# Values estimated by a neural network for materials that may not exist

Calculations on a cubic La2O3(110)/La2Si2O7(011) stack with ML-r2SCAN+rVV10 (remark: this method failed a lab check) yield a work of separation of 1.8 J/m².
Calculations on a hexagonal MoS2(0001)/cubic GaN(110) stack with ML-r2SCAN+rVV10 (remark: this method failed a lab check) yield a work of separation of 0.4 J/m².